Q: What does ML-DFT-r2SCAN give for BaHfSb2 [R-3m, No. 166]?
A: The bulk modulus is 53 GPa.

Task: estimate the ML-DFT-r2SCAN result for VIrPO [P4/nmm].
Answer: bulk modulus 146 GPa